Surrogate-model predictions

At the ML-predicted HSE06 level, the Ba-on-Hf substitution immediately neighbouring N at an interstitial site in m-HfO2 shows a neutral-state association energy of 3.23 eV.

According to estimated r2SCAN, Be on interstitial sites in charge state 0 in 4H-SiC has a migration barrier of 1.74 eV.

According to estimated HSE06, the 1NN complex of an extra H atom between lattice sites with one C atom in an interstitial position in alpha-Al2O3 (R-3c) has a binding energy (attraction positive) for C_i(-2) + H_i(+1) → C_i–H_i(-1) of 3.47 eV.

According to ML-predicted HSE06, a carbon atom occupying a gallium site next to a Fe_i interstitial in hexagonal GaN (remark: shallow levels aren't counted) has a +1/0 charge-state transition energy above the VBM of 3.12 eV.